Estimates, from a fitted model

# ML-estimated mean atomic volume [Å³]; ML-estimated shear modulus [GPa]
Tb6I7: 33 16.1
Y3InH9Cl3: 14.0 22.1
KIn₉Ge₂Se₂S₁₄: 25 17.4
Cs₃EuAs₂O₈: 19.1 20.4
Rb₂CaV₄O₁₂: 17.2 23.0
Ge₂BClO₄: 15.8 17.0
Ba₃Tb₄Ga₆Ir₄O₂₆: 13.1 54
Li₂Re₂S₅: 17.9 29.8